Surrogate-model predictions for real and hypothetical materials (not calculations):

According to ML-r2SCAN+rVV10, Mg5Zn12Pt5Au8 (Imm2, orthorhombic) has a bulk elastic modulus of 128 GPa.